Surrogate-model predictions for known or invented materials (not first-principles results).

Compound & Symmetry & Method & Cohesive energy (E_coh) [eV per atom] \\
\hline
K2Hg3Br8 & C2/m & ML-r2SCAN+rVV10 & 2.17 \\
Al₄Ru₅Ta & P-1, No. 2 & ML-DFT-r2SCAN & 6.16 \\
Ga₃PdSc & I4mm, No. 107 & ML-r2SCAN+rVV10 & 4.12 \\
BaN₃₆Na₉V₂₄ & P-1, No. 2 & ML-DFT-r2SCAN & 5.30 \\
CaPtTl₂ & Cmcm, No. 63 & ML-DFT-r2SCAN & 3.46 \\
Sr2Zn4Ga4Ag15Pt3 & P-4m2 & ML-DFT-r2SCAN & 3.07 \\
GaIn₄Pb₄Sn₂ & Immm, No. 71 & ML-DFT-r2SCAN & 2.64 \\
barium digermanide & C2/m, No. 12 & ML-r2SCAN+rVV10 & 4.03 \\